Calculated results with some random noise added

A silicon–oxygen divacancy in sinoite (disilicon dinitride oxide) was studied in approximate HSE06 hybrid DFT (remark: v_Si can rearrange into a lower defect), where its pairing energy (isolated defects minus complex) for V_O[0] + V_Si[0] ⇌ (V_O-V_Si)[0] equals 3.39 eV.
Within approximate HSE06 hybrid DFT, a pair made of a Ga substitutional and an Al substitutional in diamond cubic silicon is found to have a pairing energy (isolated defects minus complex) for Al_Si[-] + Ga_Si[-] + h⁺ ⇌ (Al_Si-Ga_Si)[-] of 0.42 eV.
A pair made of a Se dopant on an As site and a Se dopant on an As site in cubic gallium arsenide was studied in approximate HSE06 hybrid DFT (remark: the host may rearrange around Se_As–Se_As(0); at or just beyond a band edge in HSE06), where its transition level (2+/0) above E_v equals 1.4 eV.
Within approximate HSE06 hybrid DFT, a pair made of a vacancy on the B sublattice and a Mg dopant on a B site in h-boron nitride (remark: Mg_B–v_B(-4) may not be converged; Mg_B–v_B can rearrange into a lower defect; v_B(-3) may not be converged; v_B can rearrange into a lower defect) is found to have a pairing energy (isolated defects minus complex) for Mg_B[-] + V_B[3-] ⇌ (Mg_B-V_B)[4-] of 0.15 eV.
A vacancy of Be next to a vacancy of Be in wurtzite BeO [P63mc] was studied in approximate HSE06 hybrid DFT (remark: v_Be–v_Be(-3) may not be converged; v_Be–v_Be(-4) may not be converged; v_Be–v_Be can rearrange into a lower defect), where its transition level (3-/4-) above E_v equals 4.11 eV.
A pair made of a vacancy on the In sublattice and a Hf dopant on an In site in cubic indium oxide was studied in approximate HSE06 hybrid DFT, where its pairing energy (isolated defects minus complex) for neutral pair from neutral constituents equals 1.28 eV.
Al on Hf's site next to Sc on Hf's site in monoclinic HfO2 [P21/c] was studied in approximate HSE06 hybrid DFT (remark: the host may rearrange around Al_Hf–Sc_Hf(0)), where its transition level (0/2-) above E_v equals 2.02 eV.
A pair made of the H interstitial and a vacancy on the F sublattice in calcium fluoride [Fm-3m] was studied in approximate HSE06 hybrid DFT (remark: the atom fills the vacancy; at or just beyond a band edge in HSE06), where its transition level (0/2-) above E_v equals 9.84 eV.
Within approximate HSE06 hybrid DFT, a pair made of interstitial O and a Zr dopant on a La site in hexagonal lanthanum oxide [P-3m1] (remark: the host may rearrange around Zr_La–O_i(-3)) is found to have a pairing energy (isolated defects minus complex) for E_F at the CBM of 0.56 eV.
Sb diffusing interstitially in zinc blende ZnSe (+3 charge state) was studied in approximate r2SCAN meta-GGA, where its 3D migration energy barrier E_m equals 0.07 eV.
Within approximate HSE06 hybrid DFT, a pair made of a Ta dopant on a Hf site and a Sc dopant on a Hf site in ordered Hf0.5Zr0.5O2 [Pc] (an ordered alloy) is found to have a pairing energy (isolated defects minus complex) for Sc_Hf[0] + Ta_Hf[+] ⇌ (Sc_Hf-Ta_Hf)[+] of -0.04 eV.
Within approximate r2SCAN meta-GGA, As diffusing interstitially in wurtzite aluminum nitride (-1 charge state) is found to have a 3D migration energy barrier E_m of 1.85 eV.